crystal & space group & case & functional & remark & result \\
\hline
CaF$_{2}$ (calcium difluoride) & P4$_{2}$/mnm & migration of the F interstitial, ion charge: -1, path: the easiest & ML-HSE06 on a learned potential's paths & - & migration energy ΔE$_{m}$ 0.3 eV \\
Zr5CuIn3 & P-62m & - & ML-DFT-r2SCAN & - & ΔH$_{f}$ -0.3 eV per atom \\
CuGaO$_{2}$ (copper(I) gallium oxide) & R$\bar{3}$m & Ni atom occupying a Cu lattice site & ML-DD-RSH-CAM & further charges may be stable & (+/0) donor level above the valence band 1.9 eV \\
Pt$_{2}$Au$_{3}$Bi$_{2}$ & P$\bar{1}$ & - & ML-DFT-r2SCAN & - & incompressibility 107 GPa \\
AgP$_{2}$ (silver diphosphide) & I4$_{1}$22 & N atom occupying a P lattice site, in the growth regime where the defect forms most readily & ML-r2SCAN with HSE06 band edges & further charges may be stable & defect formation energy E^f for a mid-gap Fermi level 1.9 eV \\
La$_{12}$Zn$_{2}$Ga$_{3}$Pt$_{3}$ & P2$_{1}$/m & - & ML-DFT-r2SCAN & - & incompressibility 47 GPa \\
LaErSb$_{3}$Au$_{2}$ & P2$_{1}$/m & - & ML-r2SCAN+rVV10 & - & incompressibility 79 GPa \\
amorphous Si$_{0.66}$Al$_{0.2}$Sc$_{0.14}$O$_{1.83}$ & - & - & ML-DFT-r2SCAN & a learned potential made the glass & formation energy per atom (ΔE$_{f}$) -3.0 eV per atom \\
La$_{2}$NbN & P$\bar{6}$2m & - & ML-DFT-r2SCAN & - & estimated E$_{g}$ 0.0 eV \\
Zr$_{3}$O$_{7}$ & C2/m & - & ML-DFT-r2SCAN & - & hole mass 2.7 m_e \\
Be/GaSb(001) interface & - & - & ML-DFT-r2SCAN & - & interfacial energy 1.6 J m-2 \\
film of tetragonal AgLaOS(001) on orthorhombic SrSi$_{6}$N$_{8}$(100) & - & - & ML-r2SCAN+rVV10 with HSE06 band edges & - & band offset VBM(AgLaOS) − VBM(SrSi$_{6}$N$_{8}$) 1.2 eV \\